{"formula": "Ba1 Li1 P1", "sg": "P4/nmm", "xc": "ML-r²SCAN", "static dielectric constant ε0": 22.0}